Output of a DFT surrogate for real and hypothetical materials (not simulated directly)

ML-r2SCAN gives c-BN(110) contacted by Lu an interface energy per unit area of 0.66 J/m². ML-r2SCAN predicts that ZnO(10-10) contacted by FeGe has an interface energy per unit area of 1.61 J/m².